* SrZnMnF6 (space group P312): ML-r2SCAN+U shifted to the HSE06 gap long-wavelength refractive index 1.458
* intermetallic RbKNiSn (space group Amm2): ML-r2SCAN shifted to the HSE06 gap long-wavelength refractive index 2.90
* CrSBr (space group Pmmn): ML-r2SCAN+U+rVV10 shifted to the HSE06 gap long-wavelength refractive index 2.62
* Ge3SSe2 (space group Cmc21): ML-r2SCAN+rVV10 shifted to the HSE06 gap long-wavelength refractive index 3.21
* RuGe2O4 (space group P-421m): ML-r2SCAN+rVV10 shifted to the HSE06 gap long-wavelength refractive index 2.45
* MgSnAs2 (magnesium tin arsenide) (space group P-4m2): ML-r2SCAN+rVV10 shifted to the HSE06 gap long-wavelength refractive index 3.15
* La2PbAt2 (space group R-3m): ML-r2SCAN+rVV10 shifted to the HSE06 gap long-wavelength refractive index 3.51
* Al6CON4 (space group P21): ML-r2SCAN+rVV10 shifted to the HSE06 gap long-wavelength refractive index 2.03
* Sr3P2S8 (space group P-3m1): ML-r2SCAN+rVV10 shifted to the HSE06 gap long-wavelength refractive index 2.22
* BiSe2I4 (space group P-1): ML-r2SCAN+rVV10 shifted to the HSE06 gap long-wavelength refractive index 2.77
* RbIn3Sn5Br14 (rubidium indium tin bromide) (space group Cmmm): ML-r2SCAN+rVV10 shifted to the HSE06 gap long-wavelength refractive index 2.34
* HgScAlS4 (mercury scandium aluminum sulfide) (space group Imma): ML-r2SCAN shifted to the HSE06 gap long-wavelength refractive index 2.63
* Zn5In2Te8 (space group C2): ML-r2SCAN+rVV10 shifted to the HSE06 gap long-wavelength refractive index 2.86
* Mg3HgS4 (magnesium mercury sulfide) (space group P-4m2): ML-r2SCAN shifted to the HSE06 gap long-wavelength refractive index 2.16
* calcium sulfite (CaSO3) (space group P21/c): ML-r2SCAN shifted to the HSE06 gap long-wavelength refractive index 1.73
* Y2Mn2O5 (yttrium manganese oxide) (space group Ima2): ML-r2SCAN+U shifted to the HSE06 gap long-wavelength refractive index 1.98